{"formula": "MgNiP4O12", "sg": "C2/c", "xc": "ML-r2SCAN+U", "maximum phonon wavenumber [cm^-1]": 1377}
{"formula": "Mn5Al2C3", "sg": "R-3m, no. 166", "xc": "ML-r²SCAN", "elastic stiffness C33 [GPa]": 309}